Na3IrCl6 [P21/c]
functional: ML-r2SCAN
r2SCAN gap without SOC: 2.4 eV

Sb10Y3 [R-3m]
functional: ML-r2SCAN+rVV10
transverse contraction ratio: 0.29

Ca2Se6Bi [C2/m]
functional: ML-r2SCAN
DOS at the Fermi level (SOC included): 0.24 per eV per atom

Ba2Sr4IrPd [Cmcm]
functional: ML-r2SCAN
ε′(633 nm): -3